tungsten in Im3̄m, #229, dilute limit of Ag doping by ML-r2SCAN => dissolution energy from the elemental solute 2.68 eV
Ti in P63/mmc, dilute Sr solute by ML-r2SCAN => dissolution energy from the elemental solute 3.34 eV
molybdenum in Im3̄m, #229, dilute limit of Ag doping by ML-r2SCAN => dissolution energy from the elemental solute 1.98 eV
aluminum in P6₃/mmc, #194, dilute limit of Ga doping by ML-r2SCAN => dissolution energy from the elemental solute 0.36 eV
Zr in P63/mmc, dilute Ga solute by ML-r2SCAN => dissolution energy from the elemental solute -0.88 eV
tin in I4₁/amd, #141, dilute limit of Co doping by ML-r2SCAN => dissolution energy from the elemental solute 1.30 eV
gallium in P6₃/mmc, #194, dilute limit of Al doping by ML-r2SCAN => dissolution energy from the elemental solute 0.27 eV
black arsenic, dilute limit of C doping by ML-r²SCAN+rVV10 => dissolution energy from the elemental solute 2.56 eV
calcium in Im3̄m, #229, dilute limit of Bi doping by ML-r2SCAN => dissolution energy from the elemental solute -1.90 eV
ruthenium metal in P6₃/mmc, #194, dilute limit of Pt doping by ML-r2SCAN => dissolution energy from the elemental solute 0.10 eV
phosphorus in R3̄m, #166, dilute limit of Cr doping by ML-r²SCAN+rVV10 => dissolution energy from the elemental solute 0.00 eV
Cr in Pm-3n, dilute Hf solute by ML-r2SCAN => dissolution energy from the elemental solute 1.59 eV